# Neural-network predictions for real and hypothetical materials (not first-principles results)

ML-r2SCAN+D3 run on melt-quenched amorphous Ga₀.₁₃As₀.₄Te₀.₂₂Se₀.₂₅ (remark: a learned potential made the glass) finished: formation energy = -0.1 eV/atom
ML-r2SCAN+D3 run on amorphous As30Ge15Si8Te47 (remark: a learned potential made the glass) finished: formation energy = 0.1 eV/atom
ML-r²SCAN run on melt-quenched amorphous Si₀.₆₇Y₀.₂₇Ti₀.₀₆O₁.₈₆₅ (remark: a learned potential made the glass) finished: formation energy = -3.2 eV/atom
ML-r2SCAN+D3 run on melt-quenched amorphous Ge₀.₂₄Te₀.₄₁Se₀.₃₅ (remark: a learned potential made the glass) finished: formation energy = 0.0 eV/atom
ML-r2SCAN+D3 run on melt-quenched amorphous Ga₀.₁₇Ge₀.₃₃Se₀.₅ (remark: a learned potential made the glass) finished: formation energy = -0.3 eV/atom
ML-r²SCAN run on melt-quenched amorphous Y₀.₅₅Mg₀.₂₇Ti₀.₁₄Si₀.₀₄O₁.₄₅₅ (remark: a learned potential made the glass) finished: formation energy = -3.4 eV/atom
ML-r²SCAN run on amorphous Si47Ti33Sc20 oxide (remark: a learned potential made the glass) finished: formation energy = -3.1 eV/atom
ML-r²SCAN run on melt-quenched amorphous silicon yttrium titanium oxynitride (Y/(Si+Y+Ti) = 0.3, Ti/(Si+Y+Ti) = 0.04, N/(N+O) = 0.15) (remark: a learned potential made the glass) finished: formation energy = -2.9 eV/atom
ML-r²SCAN run on melt-quenched amorphous silicon aluminum scandium yttrium oxynitride (Al/(Si+Al+Sc+Y) = 0.26, Sc/(Si+Al+Sc+Y) = 0.17, Y/(Si+Al+Sc+Y) = 0.05, N/(N+O) = 0.4) (remark: a learned potential made the glass) finished: formation energy = -2.3 eV/atom
ML-r²SCAN run on amorphous As59Al41 oxide (remark: a learned potential made the glass) finished: formation energy = -2.4 eV/atom
ML-r2SCAN+D3 run on melt-quenched amorphous Ga₀.₀₈Si₀.₁₈Se₀.₂₄S₀.₅ (remark: a learned potential made the glass) finished: formation energy = -0.4 eV/atom
ML-r²SCAN run on amorphous Si68Y32 oxide (remark: a learned potential made the glass) finished: formation energy = -3.2 eV/atom